Learned estimates of DFT results for materials that may not exist (not first-principles results)

Calculations on Sc2InC2F (space group Pnma) with ML-DFT-r2SCAN yield an atomisation energy per atom of 5.71 eV per atom. Calculations on Sr2GeAs4 (space group I-42d) with ML-r2SCAN+rVV10 and r2SCAN yield a largest electromechanical coupling k_t² of 0.72 %. With ML-DFT-r2SCAN, we obtain for Cr4BO3 (space group Cmmm) a mass density of 5.32 g/cc. With ML-DFT-r2SCAN, we obtain for GaIr4Nb2Si3 (space group P-4m2) an imaginary dielectric function ε_2 (interband only) at 0.5 eV of 38.8. Calculations on FeGa2BO6 (space group R3) with ML-r2SCAN+U and HSE06 yield a largest longitudinal open-circuit electric field per unit uniaxial stress of 33 mV m/N. Calculations on Ag3KS2 (space group C2/m) with ML-DFT-r2SCAN yield a phonon contribution to the static permittivity of 8.2. With ML-DFT-r2SCAN, we obtain for Ba6O3SeF2 (space group C2/m) a ρλ product along the least favorable axis of 38.9 ×10⁻¹⁶ Ω m². With ML-DFT-HSE06, we obtain for the Ga2SrTe2(10-1) surface (space group P2/m) (from the bulk band edges) an electron affinity (EA) of 2.88 eV. Calculations on ZrTiMn4O8 (space group P4322) with ML-DFT-r2SCAN yield a Young's modulus of elasticity of 131 GPa. Calculations on calcium scandium oxide (space group P1) with ML-r2SCAN+U yield an average sound velocity of 4.99 km/s. With ML-DFT-r2SCAN, we obtain for Mn3Ca17Sr2Si3 (space group Fm-3m) a Debye temperature of 264 K. With ML-r2SCAN+SOC, we obtain for Ba3NCl3 (space group C2/m) a linear spin-splitting coefficient of the conduction band of 0.0000 eV Å. Calculations on InK2ICl6 (space group P-1) with ML-r2SCAN+U+rVV10 yield an effective hole mass for density of states calculations of 5.5 m₀. With ML-r2SCAN+SOC, we obtain for SrSb2Cl12 (space group P21) a linear spin-splitting coefficient of the conduction band of 0.0561 eV Å. Calculations on Pt8CaSrB2 (space group P6/mmm) with ML-DFT-r2SCAN yield a daylight transmittance of a 10 nm film of 23.5 %. Calculations on Sr6GeTe2O3 (space group C2/m) with ML-DFT-r2SCAN yield an estimated electronic band gap E_g with SOC included of 0.66 eV. With ML-DFT-r2SCAN, we obtain for AlMgRbF6 (space group Imma) an average volume per atom of 13.6 Å^3/atom. With ML-DFT-r2SCAN, we obtain for CsLa2TlAs8Ru8 (space group Immm) a reflectance at 550 nm of 45.0 %. With ML-r2SCAN+rVV10 shifted to the HSE06 gap, we obtain for In2Sc5Cu3S10 (space group P3m1) a n_c(589 nm) of 3.41. With ML-DFT-r2SCAN, we obtain for LaV2Ni2Sb12 (space group Fmm2) a solar-weighted absorptance of an optically thick sample of 41.0 %. With ML-DFT-r2SCAN, we obtain for Na2C2O4N8·3H2O (space group C2) a C44 of 12.0 GPa. Calculations on ZnPt2Hf (space group P4/mmm) with ML-DFT-r2SCAN yield an A^U of 0.65. Calculations on MnAgGaAl (space group F-43m) with ML-DFT-r2SCAN yield a C_abs/V of a small sphere in water (700–1350 nm) of 5.83 μm²/μm³. With ML-DFT-r2SCAN, we obtain for Pt2NiYP2 (space group P3m1) a real part ε_1 of the complex permittivity for 633 nm light of -0.7. Calculations on AgHoSe2 (space group P212121) with ML-r2SCAN+SOC (remark: 4f levels left out) yield a bandgap (r2SCAN, SOC included) of 1.52 eV. Calculations on WSi4Ge3 (space group I4/mmm) with ML-DFT-r2SCAN yield a hyperbolic window width of 0.000 eV. With ML-DFT-r2SCAN, we obtain for Sn3FeZnY6Te3 (space group I4/mmm) a C44 of 29.9 GPa. Calculations on CuPd4LaSb2 (space group R-3m) with ML-DFT-r2SCAN yield a daylight transmittance of a 10 nm film of 35.5 %. With ML-r2SCAN+rVV10, we obtain for SrBa5Te2O12 (space group I41/a) a hydrostatic bulk modulus of 91 GPa. With ML-DFT-r2SCAN, we obtain for half-Heusler lithium zinc phosphide a hole polaron stabilization energy of 22.3 meV. Calculations on lutetium oxide fluoride (space group Fddd) with ML-DFT-r2SCAN yield a spacing of the two lowest CBs of 1.11 eV. Calculations on Sr2CoRuSi2 (space group P4mm) with ML-r2SCAN+rVV10 yield a DOS(E_F) of 0.470 per eV per atom.